Machine-learning estimates, not calculations

crystal & case & functional & remark & CBM-referenced depth of ε(+1/0) [eV] \\
\hline
4H-SiC & complex of the Cu interstitial and the Ti_Si substitutional defect at nearest-neighbour separation & ML-estimated HSE06 & shallow levels aren't counted & 0.74 \\